Surrogate-model predictions

Pbcn V2C(110) on Pm-3n Mo3Ge(100) by ML-estimated r²SCAN+rVV10 => work of separation 5.07 J/m²
Fm-3m YH2(111) on I4/mcm Cr5B3(112) by ML-estimated r²SCAN+rVV10 => work of separation 2.74 J/m²
Pm-3m NbO(110) on P63/mmc Ti(10-10) by ML-estimated r²SCAN+rVV10 => work of separation 3.45 J/m²
Ag3PSe4 (110) covered by Ni2In3 (10-10) by ML-estimated r²SCAN+rVV10 (remark: this method failed a lab check: work of separation) => work of separation 1.1 J/m²
Sr3As4 (010) covered by RuAl (100) by ML-estimated r²SCAN+rVV10 (remark: this method failed a lab check: work of separation) => work of separation 3.57 J/m²
BaF2 (111) covered by MgBr2 (0001) by ML-estimated r²SCAN+rVV10 => work of separation 0.21 J/m²
Si (111) covered by MnPt (001) by ML-estimated r²SCAN+rVV10 (remark: this method failed a lab check: work of separation) => work of separation 3.35 J/m²
Nb5Si3 (100) covered by Cr3C (001) by ML-estimated r²SCAN+rVV10 => work of separation 5.1 J/m²